Learned estimates of DFT results for known or invented materials.

Calculations on La$_{4}$In$_{2}$O$_{9}$ (P1) with ML-r²SCANh yield an optical permittivity ε$_{opt}$ of 3.86.
Calculations on Y3Ga5SnO14 (P321) with ML-r2SCAN meta-GGA yield an optical permittivity ε$_{opt}$ of 3.71.
With ML-r2SCAN meta-GGA, we obtain for CaHf$_{2}$O$_{5}$ (P2$_{1}$/c) a r2SCAN high-frequency relative permittivity of 4.11.
Calculations on HfV$_{4}$PbO$_{14}$ (P4$_{3}$) with ML-HSE06 hybrid DFT yield an optical permittivity ε$_{opt}$ of 3.90.
With ML-r2SCAN meta-GGA, we obtain for Li$_{4}$PdGeO$_{6}$ (C2) an optical permittivity ε$_{opt}$ of 4.68.
Calculations on KNa3Li4(O2)4 (P-3m1) with ML-r2SCAN meta-GGA yield a r2SCAN high-frequency relative permittivity of 2.62.
Calculations on RbK2AgBr4 (Cmcm, No. 63) with ML-HSE06 hybrid DFT yield an optical permittivity ε$_{opt}$ of 2.71.
Calculations on C$_{14}$H$_{14}$Zr (P4/ncc) with ML-HSE06 hybrid DFT yield an optical permittivity ε$_{opt}$ of 3.20.
With ML-HSE06 hybrid DFT, we obtain for Ge$_{3}$Sb$_{4}$O$_{12}$ (I$\bar{4}$3d) an optical permittivity ε$_{opt}$ of 3.69.
With ML-HSE06 hybrid DFT, we obtain for BiMgO$_{2}$Cl (P3) an optical permittivity ε$_{opt}$ of 3.84.
With ML-HSE06 hybrid DFT, we obtain for Bi$_{24}$V$_{2}$O$_{41}$ (C2) an optical permittivity ε$_{opt}$ of 5.20.
With ML-r²SCAN+U and HSE06, we obtain for Mn2Si(P2O7)2 (C2/c) an optical permittivity ε$_{opt}$ of 2.54.